Machine-learning estimates, not calculations

* TaNi₃ (010)/tetragonal barium titanate (210): ML-estimated r2SCAN+rVV10 (remark: this method failed a lab check: work of separation) interfacial work of separation 2.62 J m⁻²
* Zr₅Si₃ (0001)/tantalum (110): ML-estimated r2SCAN+rVV10 interfacial work of separation 4.18 J m⁻²